Surrogate-model predictions for real and hypothetical materials

With ML-r2SCAN+rVV10 with HSE06 band edges, we obtain for a film of tetragonal InGaSb2(100) [zincblende (110)] on orthorhombic Sr2Ge(010) a valence offset (film less substrate) of 0.04 eV.

Calculations on a film of trigonal SrZn2P2(0001) on tetragonal AlInAs2(001) [zincblende (100)] with ML-r2SCAN+rVV10 with HSE06 band edges yield a valence offset (film less substrate) of 0.12 eV.

Calculations on a film of orthorhombic BaZnF4(110) on rhombohedral RbIO3(11-20) with ML-r2SCAN+rVV10 with HSE06 band edges yield a valence offset (film less substrate) of -1.63 eV.

With ML-r2SCAN+rVV10 with HSE06 band edges, we obtain for a film of cubic InSb(110) on rhombohedral GaBO3(10-11), lattice match 2 a valence offset (film less substrate) of 4.03 eV.